Estimates for ideal, clean interfaces

With estimated r2SCAN+rVV10, we obtain for P6_3/mmc Pt2Si3 (0001) on Cmcm TaB (001) a work of separation of 3.9 J/m².
Calculations on Fm-3m HoAs (100) on C2/m CuAl (10-1) with estimated r2SCAN+rVV10 yield a work of separation of 1.7 J/m².
Calculations on CuPd(110) on PtSi(011) (MnP structure) with estimated r2SCAN+rVV10 (remark: this method has passed no lab check, and failed one on pairs that react) yield a work of separation of 3.2 J/m².
Calculations on Fm-3m Ir2P (100) on Pm-3m YbHg (110) with estimated r2SCAN+rVV10 yield a work of separation of 3.6 J/m².
Calculations on P6_3/mmc Ti2GaN (10-11) on Fm-3m NaI (100) with estimated r2SCAN+rVV10 (remark: this method failed a lab check: work of separation) yield a work of separation of 0.5 J/m².
With estimated r2SCAN+rVV10, we obtain for Im-3m Mo (110) on C2/c BiO2 (111) (remark: this method failed a lab check: work of separation) a work of separation of 5.7 J/m².
Calculations on P6/mmm TiB2 (0001) on 4H SiC (10-10) with estimated r2SCAN+rVV10 (remark: this method failed a lab check: work of separation) yield a work of separation of 4.9 J/m².
With estimated r2SCAN+rVV10, we obtain for Pm-3n Nb3Sn (110) on P4/mbm RbAlF4 (001) (remark: this method failed a lab check: work of separation) a work of separation of 0.2 J/m².
Calculations on Ba (110) on MgF2 (110) with estimated r2SCAN+rVV10 (remark: this method failed a lab check: a work of adhesion's change between two substrates) yield a work of separation of 0.6 J/m².
Calculations on Pm-3m SrHg (100) on Pm-3m Pd3Sn (100) with estimated r2SCAN+rVV10 yield a work of separation of 2.8 J/m².
With estimated r2SCAN+rVV10, we obtain for P6_3/mmc Hf (10-10) on Ccce AuSn4 (010) a work of separation of 2.7 J/m².
With estimated r2SCAN+rVV10, we obtain for Pbcn BiVO4 (010) on P6/mmm Li3N (10-10) a work of separation of 0.9 J/m².
Calculations on R-3m RbLuO2 (0001) on Pm-3m CsPbBr3 (110) with estimated r2SCAN+rVV10 yield a work of separation of 0.2 J/m².
With estimated r2SCAN+rVV10, we obtain for Fddd TiGe2 (111) on Pnma Ru2Si (001) a work of separation of 3.7 J/m².
Calculations on Fm-3m Pb(100) on P4/mmm PdHg(101) with estimated r2SCAN+rVV10 yield a work of separation of 1.5 J/m².
Calculations on Pm-3n Nb3Pt (100) on Fm-3m NdSb (100) with estimated r2SCAN+rVV10 yield a work of separation of 2.3 J/m².
Calculations on Pmn21 TaIrTe4(001) on R-3m YOF(0001) with estimated r2SCAN+rVV10 (remark: this method failed a lab check: work of separation) yield a work of separation of 0.3 J/m².
Calculations on Fm-3m Rh(100) on Pm-3m Ni3Ge(111) with estimated r2SCAN+rVV10 yield a work of separation of 4.4 J/m².
With estimated r2SCAN+rVV10, we obtain for Pnma Ir2Si (010) on Pm-3m LaCd (110) a work of separation of 3.6 J/m².
Calculations on Fd-3m TiW (111) [bcc (111)] on Cmcm YSi (010) with estimated r2SCAN+rVV10 yield a work of separation of 3.3 J/m².
With estimated r2SCAN+rVV10, we obtain for Immm Ti3B4 (001) on Pm-3m RuAl (110) a work of separation of 4.2 J/m².
With estimated r2SCAN+rVV10, we obtain for I4/mcm W2B (101) on I4_1md NbP (001) a work of separation of 4.6 J/m².
With estimated r2SCAN+rVV10, we obtain for Cmce Ga (100) on P-3m1 CaI2 (0001) (remark: this method failed a lab check: work of separation) a work of separation of 0.3 J/m².
With estimated r2SCAN+rVV10, we obtain for Pm-3n Mo3Si(110) on I-43m Li3NbO4(110) (remark: this method failed a lab check: work of separation) a work of separation of 1.6 J/m².